Q: What does ML-DD-RSH-CAM give for an In dopant on a Cd site (In_Cd) in monoclinic Cu2CdGeTe2S2 (space group C2) (remark: further charges may be stable)?
A: The (+/0) defect level above the top of the valence band is 1.23 eV.

Q: What does ML-r²SCAN+rVV10 give for monolayer SnS/PdBi2?
A: The unrelaxed interfacial cleavage energy is 0.41 J m-2.

Task: estimate the ML-HSE06+SOC result for a Zn0.5Mg0.5S0.625Se0.375/In0.375Al0.3125Ga0.3125As heterostructure grown on In0.9375Ga0.0625P(001) (remark: this method failed a lab check).
Answer: conduction band offset ΔE_c (positive if lower in Zn0.5Mg0.5S0.625Se0.375) -0.46 eV

Task: estimate the ML-r²SCAN+U on a learned potential's paths result for Nd vacancy migration in monoclinic Nd2CoPtO6 (space group P2_1/c) (ion charge: 3, path: the easiest).
Answer: diffusion barrier 2.87 eV